ML-r2SCAN+U and HSE06 predicts that trigonal BaMnTeO$_{6}$ [#149] has a wavenumber ν̃ of the most intense IR line of 490 cm^-1. ML-DFT (r2SCAN) predicts that Ba3Zn6Zr4TeO20 [C2/m] has a wavenumber ν̃ of the most intense IR line of 387 cm^-1. ML-r2SCAN+rVV10 and r2SCAN predicts that monoclinic Tl$_{2}$Zr$_{2}$SnSe$_{6}$ [#12] has a wavenumber ν̃ of the most intense IR line of 122 cm^-1. ML-DFT (r2SCAN) gives triclinic Na$_{2}$YBe$_{2}$SbS$_{6}$ [#2] a wavenumber ν̃ of the most intense IR line of 505 cm^-1. ML-r2SCAN and PBEsol+U predicts that monoclinic Cu$_{2}$MgSiS$_{4}$ [#14] has a wavenumber ν̃ of the most intense IR line of 500 cm^-1. ML-DFT (r2SCAN) gives triclinic GaAgTeS [#2] a wavenumber ν̃ of the most intense IR line of 336 cm^-1. ML-r2SCAN+U and HSE06 gives La3Ti3O8Se2 [P21/m] a wavenumber ν̃ of the most intense IR line of 370 cm^-1. ML-DFT (r2SCAN) gives orthorhombic BaTeF$_{6}$ [#43] a wavenumber ν̃ of the most intense IR line of 445 cm^-1. ML-r2SCAN+U and HSE06 gives triclinic Ba$_{5}$V$_{2}$Ru$_{2}$O$_{15}$ [#2] a wavenumber ν̃ of the most intense IR line of 616 cm^-1. ML-r2SCAN and HSE06 gives Na2MnGe2S6 [Cc] a wavenumber ν̃ of the most intense IR line of 349 cm^-1. ML-DFT (r2SCAN) gives Li6P6Br4Cl2O15 [Pnma] a wavenumber ν̃ of the most intense IR line of 1002 cm^-1. ML-DFT (r2SCAN) predicts that MgY2O4 [Imma] has a wavenumber ν̃ of the most intense IR line of 307 cm^-1. ML-r2SCAN+rVV10 and r2SCAN predicts that trigonal SiH [#164] has a wavenumber ν̃ of the most intense IR line of 715 cm^-1. ML-r2SCAN+U and HSE06 predicts that K₃NaPu₂O₆ [C2/c] has a wavenumber ν̃ of the most intense IR line of 345 cm^-1. ML-DFT (r2SCAN) gives cubic Tb$_{3}$Cu$_{3}$Sb$_{4}$ [#220] a wavenumber ν̃ of the most intense IR line of 145 cm^-1. ML-DFT (r2SCAN) gives trigonal Cs$_{3}$ErV$_{2}$O$_{8}$ [#164] a wavenumber ν̃ of the most intense IR line of 779 cm^-1. ML-r2SCAN+rVV10 and r2SCAN predicts that orthorhombic BaBi$_{4}$OF$_{17}$ [#62] has a wavenumber ν̃ of the most intense IR line of 469 cm^-1. ML-DFT (r2SCAN) predicts that rhombohedral I$_{3}$TlO$_{3}$F$_{3}$ [#146] has a wavenumber ν̃ of the most intense IR line of 584 cm^-1. ML-r2SCAN+rVV10 and r2SCAN gives tetragonal Ga$_{2}$S$_{3}$ [#109] a wavenumber ν̃ of the most intense IR line of 296 cm^-1. ML-DFT (r2SCAN) gives monoclinic RbCaSc$_{2}$InSe$_{6}$ [#7] a wavenumber ν̃ of the most intense IR line of 185 cm^-1. ML-r2SCAN+U+rVV10 and HSE06 predicts that hexagonal KMnI$_{3}$ [#194] has a wavenumber ν̃ of the most intense IR line of 133 cm^-1. ML-r2SCAN+U predicts that SrNiSeO6 [P312] has a wavenumber ν̃ of the most intense IR line of 544 cm^-1. ML-DFT (r2SCAN) gives monoclinic LaZrAl$_{3}$F$_{16}$ [#11] a wavenumber ν̃ of the most intense IR line of 597 cm^-1. ML-DFT (r2SCAN) predicts that orthorhombic PbSbO$_{2}$I [#63] has a wavenumber ν̃ of the most intense IR line of 279 cm^-1.